A fitted model's guesses for materials that may not exist (not first-principles results):

* RbTlMgSe3 (space group Cc), temperature: 300: ML-r²SCAN+rVV10 average lattice thermal conductivity κ$_L$ at 300 K without isotope scattering (Boltzmann transport equation, r2SCAN) 0.5 W/m·K